Estimated by a model fitted to DFT

{"compound": "tetragonal YSi2(001)/LiCoO2(10-14)", "method": "ML-predicted r²SCAN+rVV10", "remark": "this method failed a lab check: work of separation", "work of separation [J/m²]": 1.7}
{"compound": "Fe3Al(110)/Sn(100)", "method": "ML-predicted r²SCAN+rVV10", "work of separation [J/m²]": 2.3}